All values below are estimates from a machine-learned model of what the named method would give, not calculations or measurements. Some random noise has been added.

Entry for the Hf_i defect at the junction of Al2Ti2O7 and Si(100) (remark: an idealized interface; a learned potential made the glass): ML-r2SCAN interfacial segregation energy (energy at the preferred interface site, taking the semiconductor interior as zero) = -1.98 eV.
Note on oxygen at an interstitial site where Pt3Si meets SiGe(100) (remark: an idealized interface): interfacial segregation energy (energy at the preferred interface site, taking the semiconductor interior as zero) with ML-r2SCAN is -0.7 eV.
We report the ML-HSE06 pairing energy (neutral pair from neutral constituents, positive = bound) for an As atom occupying a Ge lattice site adjacent to interstitial Sc in α-quartz GeO$_{2}$ (P3$_{1}$21) as about 2.8 eV.
The ML-r2SCAN+rVV10 functional places the relaxed work of separation for Ni(111) on tetragonal zirconia-structured ZrO2(101) with 0.22 ML of boron where the two meet (remark: this method failed a lab check: a work of adhesion's change between two substrates) at 2.22 J m-2.
Going by ML-HSE06, the E_b for neutral pair from neutral constituents (energy cost of separating the pair) for the iron–nitrogen complex (Fe_{i}–N_{P}) in indium monophosphide should be about 1.1 eV.
Our ML-HSE06 estimate of the pair binding energy (> 0 is attractive) for neutral pair from neutral constituents for the Cr–Cr complex (Cr_Ga–Cr_i) in InGaZnO4 (P2/m, monoclinic, alloy with ordered site occupancy) is about 1.48 eV.
The ML-r2SCAN result for the segregation energy (minimum dopant energy over interface sites minus its energy within the semiconductor) of boron substituting for Si at the boundary between Si(110) and a film of Ni3B (remark: an idealized interface) is -0.6 eV.
